Approximate values: calculated results with some random noise added.

Here the transition level above valence band (-1/-4) for B on Si's site next to a vacancy of O in HfSiO4 (I41/amd) (remark: B_Si–v_O(-4) has rearranged away from the named sites; some electrons of B_Si–v_O(-4) may be the host's own; B_Si–v_O(-4) may not be converged) is given by approximate r2SCAN as about 6.4 eV.
For the transition level above valence band (0/-2) for P on Si's site next to Y on Hf's site in HfSiO4 (I41/amd), the approximate r2SCAN value is about 5.03 eV.
The short answer is that the approximate PBE0 transition level above valence band (0/-1) for Al on Si's site next to Al on Si's site in α-quartz SiO2 (P3221) is about 1.58 eV.
Within approximate HSE06, the transition level above valence band (0/-2) for an Al–H defect pair (Al(Si)–H(i)) in disilicon dinitride oxide (Cmc21) comes to about 5.6 eV.
For the transition level above valence band (+2/+1) for a N–vacancy defect pair (N(O)–Va(O)) in rhombohedral perovskite lanthanum aluminate, the approximate HSE06 value is 1.94 eV.
